Learned estimates of DFT results for possibly hypothetical materials (not simulated directly).

Calculations on Mn₂Pt [Cmmm, orthorhombic] with ML-r²SCAN yield a maximum Drude plasma frequency of 4.14 eV.